Surrogate-model predictions

{"formula": "I4/m Nb4N5(100) on I4/mmm La2O2Te(101)", "xc": "estimated r2SCAN+rVV10", "remark": "this method failed a lab check: work of separation", "interfacial work of separation [J/m^2]": 1.5}
{"formula": "Ti3Se4(10-10) covered by Ti3AlN(110)", "xc": "estimated r2SCAN+rVV10", "interfacial work of separation [J/m^2]": 2.7}
{"formula": "WC(10-10) covered by TaNi2(112)", "xc": "estimated r2SCAN+rVV10", "interfacial work of separation [J/m^2]": 5.2}
{"formula": "monoclinic MoO2(010) covered by Mo5Ge3(110)", "xc": "estimated r2SCAN+rVV10", "interfacial work of separation [J/m^2]": 2.2}
{"formula": "Al(110) covered by WC(10-10)", "xc": "estimated r2SCAN+rVV10", "interfacial work of separation [J/m^2]": 3.6}
{"formula": "Ca(111) covered by RuO2(101)", "xc": "estimated r2SCAN+rVV10", "interfacial work of separation [J/m^2]": 3.8}
{"formula": "fcc Co(110) covered by HfGe2(021)", "xc": "estimated r2SCAN+rVV10", "interfacial work of separation [J/m^2]": 3.3}
{"formula": "BaMoO3(100) covered by Zr3Te(100)", "xc": "estimated r2SCAN+rVV10", "interfacial work of separation [J/m^2]": 3}
{"formula": "Al(001)/α-MoB-structured MoB(112)", "xc": "estimated r2SCAN+rVV10", "remark": "this method has passed no lab check, and failed one on pairs that react", "interfacial work of separation [J/m^2]": 3.1}
{"formula": "Sr2Nb5O9(001) covered by Ga(111)", "xc": "estimated r2SCAN+rVV10", "interfacial work of separation [J/m^2]": 1.1}
{"formula": "RbHoS2(0001) covered by Pd7Se4(010)", "xc": "estimated r2SCAN+rVV10", "remark": "this method failed a lab check: work of separation", "interfacial work of separation [J/m^2]": 0.4}
{"formula": "SiO2(101) [P4_12_12] covered by SrCaGe(001)", "xc": "estimated r2SCAN+rVV10", "interfacial work of separation [J/m^2]": 2.7}
{"formula": "Sr3BiN(110) covered by Ti2O(01-11)", "xc": "estimated r2SCAN+rVV10", "remark": "this method failed a lab check: work of separation", "interfacial work of separation [J/m^2]": 0.9}
{"formula": "P6/mmm LaZn5(0001) on Fm-3m Co2MnSn(111)", "xc": "estimated r2SCAN+rVV10", "interfacial work of separation [J/m^2]": 3.5}
{"formula": "NbSi2(0001) covered by Ir3Si(110)", "xc": "estimated r2SCAN+rVV10", "interfacial work of separation [J/m^2]": 5.6}
{"formula": "I4/m Hf5Te4(100) on I-42d ZnGeP2(110)", "xc": "estimated r2SCAN+rVV10", "remark": "this method failed a lab check: work of separation", "interfacial work of separation [J/m^2]": 1.2}
{"formula": "LaCu2(10-10) covered by Mo2N(100)", "xc": "estimated r2SCAN+rVV10", "interfacial work of separation [J/m^2]": 3.2}
{"formula": "NiSb2(101) covered by NiSi2(110)", "xc": "estimated r2SCAN+rVV10", "interfacial work of separation [J/m^2]": 1.3}
{"formula": "Zr(10-11) covered by Ti3AlC2(0001)", "xc": "estimated r2SCAN+rVV10", "interfacial work of separation [J/m^2]": 3.6}
{"formula": "HoHg(100) covered by ZrB2(11-20)", "xc": "estimated r2SCAN+rVV10", "interfacial work of separation [J/m^2]": 3.4}
{"formula": "Pm-3m Ba3SnO(110) on Pm-3m TmTl(100)", "xc": "estimated r2SCAN+rVV10", "interfacial work of separation [J/m^2]": 1.2}
{"formula": "Mg2Si(111) covered by IrO2(100)", "xc": "estimated r2SCAN+rVV10", "remark": "this method failed a lab check: work of separation", "interfacial work of separation [J/m^2]": 2.3}
{"formula": "PtIn2(111) covered by Cu(111)", "xc": "estimated r2SCAN+rVV10", "interfacial work of separation [J/m^2]": 2}
{"formula": "BiAlO3(11-20) covered by Ti2AlC(0001)", "xc": "estimated r2SCAN+rVV10", "remark": "this method failed a lab check: work of separation", "interfacial work of separation [J/m^2]": 4.4}